* VTeO₅ (space group P1): ML-r²SCAN+U+rVV10 mean electron effective mass 2.1 electron masses
* Sn2GeS6 (space group P-31m): ML-r²SCAN+rVV10 mean electron effective mass 0.5 electron masses
* C₁₀H₆Sn₂N₁₀O₆ (space group C2/c): ML-r²SCAN+rVV10 mean electron effective mass 7 electron masses
* MnK₂Cl₂F₄ (space group C2/m): ML-r²SCAN mean electron effective mass 7 electron masses
* VO₅As (space group P2₁/c): ML-r²SCAN+rVV10 mean electron effective mass 5 electron masses
* ErLi₃I₆ (space group Cc): ML-r²SCAN+rVV10 mean electron effective mass 1.6 electron masses
* Ga₁₃Gd₃O₂₄ (space group P4₂/nmc): ML-r²SCAN mean electron effective mass 0.3 electron masses
* NaMgPO4 (space group P63): ML-r²SCAN mean electron effective mass 0.5 electron masses
* GeB₂S₂O₄ (space group P-3m1): ML-r²SCAN mean electron effective mass 0.6 electron masses
* NpCa₂O₅ (space group I4₁22): ML-r²SCAN mean electron effective mass 11 electron masses
* BiCaKBr₆ (space group P-31c): ML-r²SCAN+rVV10 mean electron effective mass 2.3 electron masses
* Pb₃O₂Br₂ (space group C2/m): ML-r²SCAN+rVV10 mean electron effective mass 0.4 electron masses
* NbBa₂N₃ (space group Cmce): ML-r²SCAN mean electron effective mass 0.8 electron masses
* Li3ScI6 (space group C2): ML-r²SCAN+rVV10 mean electron effective mass 2.7 electron masses
* RbC4O3SF9 (space group P21/c): ML-r²SCAN+rVV10, without spin-orbit coupling, over all directions mean electron effective mass 4 electron masses
* KCs₂Br₃ (space group Pnnm): ML-r²SCAN+rVV10 mean electron effective mass 0.4 electron masses
* HfPbF₆ (space group Cmme): ML-r²SCAN mean electron effective mass 1.3 electron masses
* Co8Ti4O11 (space group P1): ML-r²SCAN+U mean electron effective mass 4 electron masses
* Zr₅Hf₃Ba₈O₂₄ (space group Pm-3m): ML-r²SCAN mean electron effective mass 0.6 electron masses
* W₄Sn₃S₁₁ (space group P3): ML-r²SCAN+rVV10 mean electron effective mass 0.9 electron masses
* ordered Zn₀.₂₅Mg₀.₇₅O (space group I-42m): ML-r²SCAN mean electron effective mass 0.3 electron masses
* SbAsO₃ (space group P2₁/c): ML-r²SCAN mean electron effective mass 1.1 electron masses
* CuInSnS4 (space group Imma): ML-r²SCAN mean electron effective mass 0.3 electron masses
* Sr3NI3 (space group C2/m): ML-r²SCAN+rVV10 mean electron effective mass 0.6 electron masses
* ordered NSe₀.₅S₀.₅ (space group P2₁/m): ML-r²SCAN+rVV10 mean electron effective mass 1.0 electron masses
* NpPbF₆ (space group Fm-3m): ML-r²SCAN mean electron effective mass 19 electron masses
* C₁₇H₁₅Bi₃O₄Se (space group P4/m): ML-r²SCAN+rVV10 mean electron effective mass 1.9 electron masses
* Ag₅PSe₄I₂ (space group Amm2): ML-r²SCAN mean electron effective mass 0.22 electron masses
* Ta₂Sr₅O₁₀ (space group Cmc2₁): ML-r²SCAN, without spin-orbit coupling, over all directions mean electron effective mass 1.0 electron masses
* PTeSe3 (space group P21/c): ML-r²SCAN+rVV10 mean electron effective mass 0.8 electron masses
* Li2Fe(AsO4)2 (space group P-3): ML-r²SCAN+U mean electron effective mass 10 electron masses
* C₁₈H₁₁IN₂O (space group P-1): ML-r²SCAN+rVV10 mean electron effective mass 6 electron masses